Estimated by a model fitted to DFT

Formula  Theory  Remark  Work of separation [J/m²]
film of Al₃Sc(111) on HfN(110) (rock salt structure)  ML-r²SCAN+rVV10  this method has passed no lab check, and failed one on pairs that react  3.11
half-Heusler YPtSb(100)/tetragonal CdZnTe₂(100) [zincblende (110)]  ML-r²SCAN+rVV10  -  0.82
rutile IrO₂(100)/cubic CoGa(111)  ML-r²SCAN+rVV10  -  3.16
F-43m TiNiSn(110) on Fm-3m SrF2(110)  ML-r²SCAN+rVV10  -  0.99
tetragonal Ti₄O₅(001)/hexagonal Zr(0001)  ML-r²SCAN+rVV10  -  3.28
rhombohedral ZnSnF₆(011̄2)/tetragonal ZrO₂(100)  ML-r²SCAN+rVV10  -  0.8
fcc Th(100)/orthorhombic ZrPtGe(100)  ML-r²SCAN+rVV10  -  3.41
rock-salt PaN(111)/bcc W(110)  ML-r²SCAN+rVV10  -  4.43
body-centered tetragonal In(110)/tetragonal Ga₂Te₅(100)  ML-r²SCAN+rVV10  this method failed a lab check: work of separation  0.4
rhombohedral MgPSe₃(0001)/hexagonal MoSe₂(0001)  ML-r²SCAN+rVV10  -  0.26
C2/m CoGe(001) on P-3m1 ZrTe2(0001)  ML-r²SCAN+rVV10  -  1.35
tetragonal CuAl₂(110)/trigonal GeO₂(101̄1)  ML-r²SCAN+rVV10  this method failed a lab check: work of separation  2.13